ML estimates (not calculations).

ML-HSE06 + spin-orbit coupling run on In0.5625Al0.25Ga0.1875As/GaSb on InP(110) (remark: this method failed a lab check) finished: VBM of the first layer relative to the second layer = -1.0 eV
ML-r2SCAN+rVV10 run on (10-11)-oriented hexagonal Cr3KSe3 surface in P63/m, from the bulk band edges finished: valence band maximum below the vacuum level = 4.2 eV
ML-r2SCAN with HSE06 band edges run on rhombohedral zinc hexafluorotitanate in R-3, F vacancy (VF) (remark: further charges may be stable) finished: acceptor level (0/−) above Ev = 6.1 eV
ML-r2SCAN+rVV10 run on trigonal MoAl5O9 in P-3 finished: ΔHf = -3.1 eV/atom
ML-r2SCAN with HSE06 band edges run on monoclinic Mo2Zn3O9 in P21/m, vanadium substituting for Mo, under the most favorable growth conditions for the defect (remark: further charges may be stable) finished: formation energy with the Fermi level at midgap = 1.1 eV
an ML model of a dielectric-dependent hybrid + spin-orbit coupling run on KSbO3/NaNbO3 heterostructure, strained to K0.5Ag0.5Ta0.75Sb0.25O3 (001) (remark: this method failed a lab check) finished: CBM of the second layer relative to the first layer = 2.2 eV
ML-r2SCAN+rVV10 with HSE06 band edges run on CdTe in P6422, Na on Cd's site, in the growth that favours it most (remark: further charges may be stable) finished: formation energy with the Fermi level at midgap = 0.4 eV
ML-HSE06 + spin-orbit coupling run on In0.8125Al0.1875As0.375P0.625/In0.8125Al0.1875As0.125P0.875 heterostructure, strained to InP (110) (remark: this method failed a lab check) finished: CBM of the second layer relative to the first layer = 0.1 eV
ML-r2SCAN+rVV10 run on CsHgNpTe3 in Cmcm, at 300 K finished: κ_lat without phonon-isotope scattering = 0.8 W/(m·K)
ML-r2SCAN on a learned potential's paths run on Y3Ge4 in Cmcm, Ge migration by the interstitial mechanism, path: the easiest finished: activation energy for migration = 0.4 eV
ML-DFT-r2SCAN run on BiNb2O7 in P-1 finished: G = 58 GPa
ML-HSE06 + spin-orbit coupling run on In0.1875Al0.8125N/In0.1875Al0.5Ga0.3125N on AlN(0001) (remark: this method failed a lab check) finished: VBM of the first layer relative to the second layer = -0.2 eV
ML-DFT-r2SCAN run on trigonal Ba3YP2PdPt2 in P-3m1 finished: plasma frequency = 2.9 eV
ML-DFT-r2SCAN run on a-HfSiO4/AgIr interface (remark: a learned potential made the glass) finished: unrelaxed Wad = 0.4 J/m^2
ML-r2SCAN+U run on orthorhombic V2LaSr3O8 in Amm2 finished: average electron effective mass = 1.9 mₑ
ML-DFT-r2SCAN run on α-Ga2O3(0001) covered by VSn2 finished: interface energy E_int = 0.6 J/m^2
ML-DFT-r2SCAN run on cubic lanthanum in Fm-3m, dilute Al impurity finished: solution energy relative to the elemental solute = -0.6 eV
ML-DFT-r2SCAN run on P10W81Y9 amorphous alloy (remark: a learned potential made the glass) finished: energy of formation ΔEf = 0.3 eV/atom
an ML model of a learned potential run on a-Si0.56Y0.33Ta0.11OxNy (N/(N+O) = 0.22) finished: mass density = 4.2 g cm⁻³
ML-r2SCAN+rVV10 with HSE06 band edges run on rhombohedral RhF3(0001) covered by hexagonal NbN(10-10) (remark: this method failed a lab check) finished: n-type barrier height = 1.4 eV
ML-DFT-r2SCAN run on Co0.9Mo0.1 amorphous alloy (remark: a learned potential made the glass) finished: mass density = 9.1 g cm⁻³
ML-DFT-PBEsol run on tetragonal InMoTaHf in I4/mmm finished: predicted energy gap = 0.0 eV
ML-r2SCAN+rVV10 with HSE06 band edges run on tetragonal AgInS2(101) on half-Heusler HoNiSb(110) (remark: 4f levels left out) finished: VBM of the film relative to the substrate = -1.1 eV
an ML model of a dielectric-dependent hybrid + spin-orbit coupling run on SrHfO3/LaSc0.5Al0.5O3 heterostructure, strained to BaHf0.25Ti0.75O3 (001) (remark: this method failed a lab check) finished: VBM of the first layer relative to the second layer = -0.5 eV